TaRhZn₂O₆ (space group I4/m, no. 87), Co_Rh center by ML-DFT-HSE06 (remark: further charges may be stable) => acceptor level (0/−) above E_v 1.13 eV
monolayer PdSe2 on Sn(100) by ML-r2SCAN+rVV10 with HSE06 band edges (remark: this method failed a lab check) => n-type Schottky barrier height 0.69 eV
TiMgTe₂Cl₂ (space group P-3m1, no. 164) by ML-DFT-HSE06 => estimated E_gap 0.10 eV
Al0.125Ga0.875As/GaAs0.75Sb0.25 on GaAs(110) by ML-HSE06+SOC (remark: this method failed a lab check) => conduction band offset (second layer relative to the first layer) -0.01 eV